CePa2O7 (R-3m), Ce and Pa on each other's sites, charge: 0 by ML-r²SCAN → ΔE for site exchange of a nearby atom pair 0.11 eV
Y3GaS6 (Cmc2_1), single Ga ↔ Y site swap, charge: 0 by ML-r²SCAN → ΔE for site exchange of a nearby atom pair 2.26 eV
SrPdAs (P6_3/mmc), single Pd ↔ Sr site swap, charge: 0 by ML-r²SCAN → ΔE for site exchange of a nearby atom pair 4.22 eV
CaMg2Pt (P3), single Mg ↔ Ca site swap, charge: 0 by ML-r²SCAN → ΔE for site exchange of a nearby atom pair 0.81 eV
ThHf4N6 (Cmcm), single N ↔ Th site swap, charge: 0 by ML-r²SCAN → ΔE for site exchange of a nearby atom pair 9.45 eV
Fe3Ag (Pm-3m), single Ag ↔ Fe site swap, charge: 0 by ML-r²SCAN → ΔE for site exchange of a nearby atom pair -0.02 eV
SiNb4S8 (F-43m), single Si ↔ Nb site swap, charge: 0 by ML-r²SCAN → ΔE for site exchange of a nearby atom pair 2.43 eV
LiNd2RuO6 (P21/c), Li and Ru on each other's sites, charge: 0 by ML-r²SCAN → ΔE for site exchange of a nearby atom pair 2.02 eV
cesium orthoborate (Cs3BO3) (Pbam), single Cs ↔ B site swap, charge: 0 by ML-r²SCAN → ΔE for site exchange of a nearby atom pair 3.78 eV
LaTa2Al20 (Fd-3m), Al and Ta on each other's sites, charge: 0 by ML-r²SCAN → ΔE for site exchange of a nearby atom pair 1.84 eV
MgBi2Pa2O9 (Cmc2_1), single Bi ↔ Mg site swap, charge: 0 by ML-r²SCAN → ΔE for site exchange of a nearby atom pair 1.25 eV
TiPbS4 (I4_1md), single Pb ↔ Ti site swap, charge: 0 by ML-r²SCAN → ΔE for site exchange of a nearby atom pair 0.25 eV